* non-crystalline Si0.51Sr0.37In0.12O1.57: ML-r²SCAN with HSE06's shift (remark: a learned potential made the glass; this method failed a lab check) predicted Tauc gap 4.9 eV
* non-crystalline As64Se36: ML-r²SCAN with HSE06's shift (remark: a learned potential made the glass; this method failed a lab check) predicted Tauc gap 1.2 eV
* amorphous Ba59La41 oxide: ML-r²SCAN with HSE06's shift (remark: a learned potential made the glass; this method failed a lab check) predicted Tauc gap 4.0 eV
* non-crystalline Ge22Se56Si22: ML-r²SCAN with HSE06's shift (remark: a learned potential made the glass; this method failed a lab check) predicted Tauc gap 1.7 eV
* non-crystalline As5Sb8Te87: ML-r²SCAN with HSE06's shift (remark: a learned potential made the glass; this method failed a lab check) predicted Tauc gap 0.5 eV
* non-crystalline As12Sb20Si26Te42: ML-r²SCAN with HSE06's shift (remark: a learned potential made the glass; this method failed a lab check) predicted Tauc gap 0.8 eV
* non-crystalline Si0.67Al0.24B0.09OxNy (N/(N+O) = 0.42): ML-r²SCAN with HSE06's shift (remark: a learned potential made the glass; this method failed a lab check) predicted Tauc gap 5.3 eV
* non-crystalline Al0.55Ge0.29La0.16O1.645: ML-r²SCAN with HSE06's shift (remark: a learned potential made the glass; this method failed a lab check) predicted Tauc gap 5.4 eV